Q: What does ML-r2SCAN give for the (0001) surface of Tl6WO12 [R-3]?
A: The surface energy is 0.58 J m⁻².

Q: What does ML-r2SCAN with HSE06's shift give for a-Sn0.36Ga0.36Ca0.28 (remark: a learned potential made the glass; this method failed a lab check)?
A: The estimated optical band gap Eg from the Tauc plot is 1.14 eV.